Surrogate-model predictions

{"compound": "anatase TiO2", "space_group": "I41/amd, No. 141", "system": "Mn_Ti-Mn_Ti complex", "method": "estimated HSE06 hybrid DFT", "remark": "shallow levels aren't counted", "(+/0) defect level above the top of the valence band [eV]": 1.26}
{"compound": "ordered Hf0.5Zr0.5O2", "space_group": "Pc, No. 7", "system": "W_Hf-Fe_i complex, atomically ordered alloy", "method": "surrogate HSE06 hybrid DFT", "remark": "shallow levels aren't counted", "(4+/3+) defect level above the top of the valence band [eV]": 2.34}
{"compound": "diamond cubic Si", "system": "Ag_Si-S_Si complex", "method": "surrogate HSE06 hybrid DFT", "remark": "shallow levels aren't counted", "(0/-) defect level above the top of the valence band [eV]": 0.94}
{"compound": "4H-SiC", "space_group": "P63mc, No. 186", "system": "Cl_C-Mn_i complex", "method": "ML-estimated HSE06 hybrid DFT", "remark": "shallow levels aren't counted", "(+/0) defect level above the top of the valence band [eV]": 2.28}